Surrogate-model predictions

## ZB GaAs, defect pair of a Ga self-interstitial and a S dopant on an As site
ML-predicted hybrid DFT (HSE06) results
binding energy E_b (neutral pair from neutral constituents, > 0 is attractive): 0.53 eV

## 2H-WS2 (#194), defect pair of an O dopant on a S site and an In dopant on a W site
ML-hybrid DFT (HSE06) results
binding energy E_b (Fermi energy at mid-gap, > 0 is attractive): 0.35 eV

## θ-Al2O3 (#12), defect pair of the H interstitial and a Ba dopant on an Al site
ML-predicted hybrid DFT (HSE06) results
binding energy E_b ((Ba_Al–H_i)^2- formed from Ba_Al^- + H_i^-, > 0 is attractive): -0.2 eV

## monoclinic ZrO2, defect pair of a Cu dopant on a Zr site and an As dopant on an O site
surrogate hybrid DFT (HSE06) results
binding energy E_b ((As_O–Cu_Zr)^4+ formed from As_O^5+ + Cu_Zr^-, > 0 is attractive): 4.38 eV

## beta-Ga2O3 (C2/m), Ge on Ga's site next to I on O's site
ML-hybrid DFT (HSE06) results
binding energy E_b (Fermi level at the host's own trapped hole's level, > 0 is attractive): -1.26 eV

## CuAu-I ordered In0.5Ga0.5As (#115), defect pair of a P dopant on a Ga site and a Ca dopant on a Ga site, alloy in an ordered configuration
ML-hybrid DFT (HSE06) results
binding energy E_b ((Ca_Ga–P_Ga)^+ formed from Ca_Ga^- + P_Ga^2+, > 0 is attractive): 0.71 eV

## monoclinic HfO2, defect pair of a Fe dopant on a Hf site and a Ba dopant on a Hf site
estimated hybrid DFT (HSE06) results
binding energy E_b ((Ba_Hf–Fe_Hf)^+ formed from Ba_Hf^0 + Fe_Hf^+, > 0 is attractive): 1 eV

## wurtzite ZnO, defect pair of a La dopant on a Zn site and a C dopant on an O site
surrogate hybrid DFT (HSE06) results
binding energy E_b ((C_O–La_Zn)^0 formed from C_O^- + La_Zn^+, > 0 is attractive): 0.76 eV

## h-BN, defect pair of a P dopant on a N site and a Ca dopant on a B site
estimated hybrid DFT (HSE06) results
binding energy E_b (neutral pair from neutral constituents, > 0 is attractive): 1.46 eV

## Si-I, defect pair of a Ga substitutional and an Ag substitutional
surrogate hybrid DFT (HSE06) results
binding energy E_b ((Ag_Si–Ga_Si)^- formed from Ag_Si^0 + Ga_Si^-, > 0 is attractive): 0.67 eV

## wurtzite AlN (P63mc), Sn on Al's site next to a vacancy of N
estimated hybrid DFT (HSE06) results
binding energy E_b ((Sn_Al–v_N)^3- formed from Sn_Al^- + v_N^2-, > 0 is attractive): 2.97 eV

## monoclinic ordered Hf0.5Zr0.5O2 (#7), defect pair of a Zn dopant on a Zr site and a Fe dopant on a Zr site, alloy in an ordered configuration
ML-hybrid DFT (HSE06) results
binding energy E_b (neutral pair from neutral constituents, > 0 is attractive): 0.61 eV

## zinc-blende Si0.5Ge0.5 (#216), defect pair of the N interstitial and an In dopant on a Ge site, alloy in an ordered configuration
ML-predicted hybrid DFT (HSE06) results
binding energy E_b ((In_Ge–N_i)^2- formed from In_Ge^- + N_i^-, > 0 is attractive): -0.29 eV

## 3C-SiC (F-43m), vanadium (V, which isn't a vacancy) on Si's site next to a vacancy of Si
ML-predicted hybrid DFT (HSE06) results
binding energy E_b (Fermi energy at mid-gap, > 0 is attractive): 0.83 eV

## ZB InP, defect pair of an In vacancy defect and a Re dopant on an In site
estimated hybrid DFT (HSE06) results
binding energy E_b ((Re_In–v_In)^0 formed from Re_In^+ + v_In^-, > 0 is attractive): 1.23 eV

## zinc-blende CdTe, defect pair of an I dopant on a Te site and a Cl dopant on a Te site
surrogate hybrid DFT (HSE06) results
binding energy E_b (neutral pair from neutral constituents, > 0 is attractive): -0.13 eV

## bixbyite In2O3, defect pair of a Lu dopant on an In site and a Be dopant on an In site
ML-predicted hybrid DFT (HSE06) results
binding energy E_b ((Be_In–Lu_In)^+ formed from Be_In^+ + Lu_In^0, > 0 is attractive): 0.29 eV

## cubic Cu2O (#224), defect pair of an O vacancy defect and a Zn dopant on a Cu site
estimated hybrid DFT (HSE06) results
binding energy E_b (Fermi energy at mid-gap, > 0 is attractive): 0.21 eV

## cubic Sc2O3, defect pair of a Sc self-interstitial and a Zn dopant on a Sc site
estimated hybrid DFT (HSE06) results
binding energy E_b ((Zn_Sc–Sc_i)^2- formed from Zn_Sc^- + Sc_i^-, > 0 is attractive): 1.94 eV

## rutile GeO2, defect pair of the Cl interstitial and an O vacancy defect
surrogate hybrid DFT (HSE06) results
binding energy E_b ((v_O–Cl_i)^3+ formed from v_O^2+ + Cl_i^+, > 0 is attractive): 0.19 eV

## monoclinic InGaZnO4 (#10), defect pair of a Mg dopant on a Zn site and a Li dopant on a Ga site, alloy in an ordered configuration
ML-predicted hybrid DFT (HSE06) results
binding energy E_b (Fermi energy at the conduction band edge, > 0 is attractive): 0.03 eV

## tetragonal HfSiO4 (#141), defect pair of a Si vacancy defect and a La dopant on a Si site
estimated hybrid DFT (HSE06) results
binding energy E_b (neutral pair from neutral constituents, > 0 is attractive): 2.25 eV

## 2H-WSe2 (P63/mmc), Ca on W's site next to Ga on W's site
ML-hybrid DFT (HSE06) results
binding energy E_b ((Ca_W–Ga_W)^0 formed from Ca_W^0 + Ga_W^0, > 0 is attractive): 1.19 eV

## antiferrodistortive SrTiO3, defect pair of the Ni interstitial and a Na dopant on a Sr site
surrogate hybrid DFT (HSE06) results
binding energy E_b ((Na_Sr–Ni_i)^0 formed from Na_Sr^- + Ni_i^+, > 0 is attractive): 0.31 eV